Estimates, from a fitted model

Columns: ML-estimated band gap [electron volts]; ML-estimated thermal conductivity λ [W/(m K)]; ML-estimated modulus of rigidity [gigapascals]
LiHgBr3 = 3.29, 0.44, 7.8
Er1.8La0.2Mo3O12 = 3.50, 2.2, 29.7
Ge2OS = 1.86, 2.5, 21.3
K2Zn3Ge4O12 (P-1) = 4.54, 2.8, 25.4
Rb2Se2Zn = 3.39, 1.0, 9.8
RbTaSe2O7 = 4.50, 1.5, 23.0
Ti2Pb3O5F4 = 3.43, 1.3, 32.8
NaNb2PSe10 = 1.33, 0.9, 12.3
EuSeGaO2 = 1.65, 3.9, 44.7
Mn0.04Cd0.96S = 2.56, 7.6, 17.5
Al0.8Ga0.2N = 5.32, 27, 124
AgBiPb0.94Sn0.06Se3 = 0.34, 0.38, 18.7
Ga3Br8 = 4.36, 1.3, 5.4
Ag3Mo0.8Au0.2O4F (Pnma) = 2.54, 0.62, 11.3
Na2Al2SiS6 = 4.02, 1.5, 14.3
Tl0.95In0.9Sn0.05Se2 = 1.50, 0.48, 14.2